Estimated by a model fitted to DFT

| formula | symmetry | system | functional | result |
|---|---|---|---|---|
| h-BN | - | defect pair of boron-site sodium and a nitrogen vacancy defect | surrogate HSE06 | Eb (positive means attraction) for Fermi level at the valence band maximum 4.18 eV |
| HfO2 | Pca21 | B on Hf's site next to Mg on Hf's site | ML-estimated HSE06 | Eb (positive means attraction) for (B_Hf–Mg_Hf)^4- formed from B_Hf^2- + Mg_Hf^2- -0.26 eV |
| monoclinic Ga2O3 | - | defect pair of a gallium vacancy defect and a gallium vacancy defect | ML-estimated HSE06 | Eb (positive means attraction) for (Vac_Ga–Vac_Ga)^4- formed from Vac_Ga^2- + Vac_Ga^2- -0.24 eV |
| GaN | - | defect pair of gallium-site calcium and gallium-site sodium | ML-HSE06 | Eb (positive means attraction) for (Ca_Ga–Na_Ga)^0 formed from Ca_Ga^0 + Na_Ga^0 0.93 eV |